compound & space group & system & functional & remark & result \\
\hline
HfSe2 monolayer supported on Tl(10-10) & - & - & ML-r²SCAN+rVV10 & - & unrelaxed work of separation 0.48 J/m² \\
Ba4Nb2O9 & P63/m & - & ML-HSE06 & - & electronic permittivity 3.59 \\
R-3c LaCuO3(01-12) on P42/mnm SnO2(100), fit 2 & - & - & ML-r²SCAN+rVV10 & this method failed a lab check & work of separation 2.01 J/m² \\
tetragonal Ba2ZrS4(001) covered by cubic Ir(111) & - & - & ML-r²SCAN+rVV10 & this method failed a lab check & work of separation 1.49 J/m² \\
Ca2ZnSe3 & Imm2 & - & ML-r²SCAN+rVV10 & - & mean linear thermal expansion at 300 K 7.5 ppm/K \\
amorphous Ge80Si20 oxide & - & - & ML-r²SCAN+rVV10 & a learned potential made the glass & Young's modulus 47.0 GPa \\
rhombohedral BiAlO3(11-20) covered by trigonal MgCl2(0001) & - & - & ML-r²SCAN+rVV10 & this method failed a lab check & work of separation 0.23 J/m² \\
monoclinic Cs2MoO3Se & P21/m, No. 11 & (101) facet, from the bulk band edges & ML-r2SCAN & - & ionization potential 4.90 eV \\